Output of a DFT surrogate for possibly hypothetical materials.

ML-r2SCAN run on Na4Zn2Ge6S15 [I-4m2] finished: hole effective mass = 3 m0
ML-r2SCAN run on Bi2O11Ra6 [C2/c] finished: hole effective mass = 5 m0
ML-r2SCAN run on GdGe2O7Sc [C2] finished: hole effective mass = 3 m0
ML-r2SCAN run on Ca2Hf2O10Zn2Zr [P2_1] finished: hole effective mass = 2.6 m0
ML-r²SCAN+rVV10 run on Cl4CuO2Rb2 [I4/mmm] finished: hole effective mass = 4 m0
ML-r²SCAN+rVV10 run on Cs5CuO2Se [P4/mmm] finished: hole effective mass = 2.7 m0
ML-r²SCAN+U run on Ca2SrMn2O8·2H2O [P-1] finished: hole effective mass = 9 m0
ML-r²SCAN+rVV10 run on Cl4Cs2I2Te [I4/mmm] finished: hole effective mass = 1.2 m0
ML-r²SCAN+rVV10 run on GaInSe2Te2Zn [C2] finished: hole effective mass = 0.5 m0
ML-r2SCAN run on CaO3PtRa [P-6] finished: hole effective mass = 2.5 m0
ML-r²SCAN+U run on CrFeRePO8F2 [Cm] finished: hole effective mass = 8 m0
ML-r²SCAN+rVV10 run on K2Pd2Se3Te [P6_3/mmc] finished: hole effective mass = 1.5 m0